Rough figures, taken from calculations and perturbed at random.

Approximate HSE puts the segregation energy relative to bulk germanium for substitutional Te on Ge or Si sites at the Si0.5Ge0.5/Ge(001) interface (1.55 x 10^14 cm^-2) (remark: the alloy is an ordered stand-in) at about -0.18 eV.
The energy of the highest saddle point for an impurity jump obtained with approximate r²SCAN for Ni migration by the vacancy mechanism in MgO (Fm-3m, rock-salt, on Mg's site, paired with a vacancy of Mg, charge -2, unpaired electrons: 2) is about 1.85 eV.
Note on interstitial H at the AlN/GaN(0001) interface (2.85 x 10^14 cm^-2): segregation energy from bulk AlN with approximate r²SCAN is -0.07 eV.
Note on the chlorine–vacancy pair moving on the oxygen sublattice in corundum Al2O3 (R-3c, rhombohedral, charge state +3): energy of the highest saddle point for an impurity jump with approximate r²SCAN is about 0.5 eV.
If you need the Schottky barrier to the valence band for YIn3 on InAlAs2(110) (remark: this method failed its lab check), approximate r2SCAN with HSE06 band edges gives about 0.7 eV.
Approximate r2SCAN+rVV10 with HSE06 band edges | La2SiO5(100) (P21/c) grown on SiO2(01-11) (P3221) | ΔEv (La2SiO5 relative to SiO2) | 2.0 eV
If you need the ΔE (substituting for Ga in bulk In0.5Ga0.5As, relative to the main interface site) for cadmium sitting on gallium or indium sites where the In0.5Ga0.5As layer meets the underlying InP(001) (1.43 x 10^14 cm^-2), approximate HSE gives -0.01 eV.
The short answer is that the approximate HSE energy of the highest saddle point for an impurity jump for the sulfur–vacancy pair moving on the oxygen sublattice in zircon-type HfSiO4 (I41/amd, tetragonal, charge state 0) (remark: At the highest saddle the closed shell isn't the lowest electronic state) is 3.85 eV.
Within the approximate HSE approximation, the binding energy of the complex (energy cost of separating the pair) for neutral pair from neutral constituents for the S_{C}–As_{Si} complex in 4H-SiC takes the value 0.83 eV.
Approximate r²SCAN | the ruthenium–vacancy pair moving on the nickel sublattice in fcc Ni (Fm-3m, cubic) | activation energy of the diffusion coefficient | about 2.5 eV
[approximate HSE06 + SOC] The ΔEc (Si0.625Ge0.375 relative to Ge) for the Ge/SiGe (37.5% Ge) heterojunction, (001) orientation, at the in-plane lattice constant of Si0.375Ge0.625 is -0.25 eV.
Next is In0.9375Al0.0625P/In0.5Ga0.5As0.875P0.125 on InP(001), where approximate HSE06 + SOC puts the ΔEv (In0.9375Al0.0625P relative to In0.5Ga0.5As0.875P0.125) at -0.48 eV.
The short answer is that the approximate r²SCAN migration energy barrier Em parallel to the (0 0 1) plane for N migration by the vacancy mechanism in SiC (P63mc, 4H, on Si's site, paired with a vacancy of Si, charge +1) (remark: In r2SCAN a form with the empty site further from the guest, or the host further rearranged, lies up to 0.9 eV below the lowest compact form; In r2SCAN the search met a form with two or more host atoms on other elements' sites, 7.3 eV under the path's top; The program warned of excitonic_instability at the lowest form or on the highest hop, so an electronic state may not be the lowest; At the highest saddle the closed shell isn't the lowest electronic state) is 6.59 eV.
Using approximate HSE, we find that the metastable transition level ε(+1/0) measured down from the CBM for the H_{i}–B_{Mg} complex in periclase (MgO) is 4.5 eV.
